Q: What does ML-r2SCAN+rVV10 give for rubidium sodium cerium sulfide (RbNaCeS3) (P2_1/m)?
A: The hole mass is 4.5 m_0.